La₂Re₃Al₂ (I4/mmm, no. 139) was studied in ML-DFT (r2SCAN), where its shear modulus equals 48.9 GPa.